Estimated by a model fitted to DFT

Calculations on a Mn–K defect pair (Mn_i–K_B) in h-boron nitride with ML-predicted HSE06 hybrid DFT yield a binding energy of the complex (Fermi energy at the conduction band edge, energy released on pairing) of 1.87 eV.